a-SiO$_2$ with a NbPt overlayer by ML-r²SCAN (remark: a learned potential made the glass; this method failed a lab check) → effective metal work function 4.3 eV
crystalline CaPt on amorphous ZrO2 with 2 O/nm² between them by ML-r²SCAN (remark: a learned potential made the glass; this method failed a lab check) → effective metal work function 3.6 eV
a-Al$_2$O$_3$ with a crystalline Lu overlayer by ML-r²SCAN (remark: a learned potential made the glass; this method failed a lab check) → effective metal work function 3.3 eV
a-HfSiO$_4$ with an AuSb overlayer by ML-r²SCAN (remark: a learned potential made the glass; this method failed a lab check) → effective metal work function 4.7 eV